In place of calculations or measurements, all entries below give a machine-learned model's estimate of what the named method would yield. Some random noise has been added.

With the ML-r2SCAN+rVV10 functional, the relaxed adhesion energy (work per area to split the interface, minimized over which surface keeps the impurity) for rhombohedral trifluoride-type AlF3(11-20) covered first with 3.6 atoms of oxygen per square nanometre and then with Au(111) (remark: this method failed a lab check: a work of adhesion's change between two substrates) works out to 0.5 J m⁻².
The ML-HSE06 prediction for the binding energy of the complex (isolated defects minus complex) for neutral pair from neutral constituents of substitutional In adjacent to an interstitial Hf atom in Si (elemental silicon) is 1.9 eV.
Modelling the lanthanum–vacancy complex (LaW–VS) in 2H-WS$_{2}$ with ML-HSE06, one finds that the complex binding energy (positive means attraction) for neutral defects is 1.5 eV.
What does ML-HSE06 give for the E_bind (neutral pair from neutral constituents, energy released on pairing) of the ruthenium-arsenic pair (Ru_Ge–As_Ge) in zinc-blende SiGe (F-43m, cubic, ordered alloy phase)? 1.04 eV.
Checked the ML-r²SCAN film-substrate work of separation (including relaxation, with the impurity remaining on the surface where it is more stable) for the Cd(0001)/Al-terminated aluminium diboride-type AlB2(0001) interface after the addition of boron impurities at 5.5e14 cm⁻² (remark: not checked against measurements) and got 0.44 J m⁻².
Q: What is the ML-r²SCAN minimum segregation energy (interface minus semiconductor interior, at the most favourable site) for nickel at an interstitial site at the Si(111) face beneath a layer of Zr2Cu (remark: an idealized interface)? A: -2.0 eV.
The ML-r²SCAN functional places the minimum segregation energy (interface minus semiconductor interior, at the most favourable site) for one phosphorus atom in place of a host Si atom at the interface of Mg on SiGe(001) (remark: an idealized interface) at -3.13 eV.
Entry for a defect pair of a substitutional H dopant and a substitutional La dopant (H_C–La_C) in C (Fd-3m, cubic): ML-HSE06 binding energy (neutral defects, positive means attraction) = about 7.9 eV.
With ML-r²SCAN, the bulk-to-interface transfer energy (dopant energy at the best interface site minus that in the semiconductor) for titanium at an interstitial site at the interface of Pd5B2 on Ge(111) (remark: an idealized interface) is -1.88 eV.
The ML-HSE06 result for the interstitial-to-cluster binding energy of the Co_i defect bound to a monovacancy with three Te substituted in its first shell in diamond-cubic Ge (Fd-3m) (remark: all defects neutral) is 2.3 eV.
ML-HSE06 predicts the interstitial trapping energy for a vacant site bordered by one B in substitutional positions in α-Ge with a single sulfur interstitial attached (remark: all defects neutral) to be 4.0 eV.
The ML-r²SCAN relaxed separation energy per unit area for the interface between NiAl(110) and rock salt-type HfN(001) containing 8.7e14 atoms/cm² of fluorine (remark: not checked against measurements) is 0.43 J m⁻².
Within the ML-r²SCAN approximation, the relaxed interfacial work of separation for the Co(0001)/X2 oxyorthosilicate-type Y2SiO5(-111) boundary decorated with fluorine at a coverage of 0.62 ML (remark: not checked against measurements) takes the value about 1.3 J m⁻².
ML-HSE06 | interstitial C next to interstitial N in wurtzite BeO (P63mc) | E<sub>b</sub> (isolated defects minus complex) for neutral defects | 3.4 eV
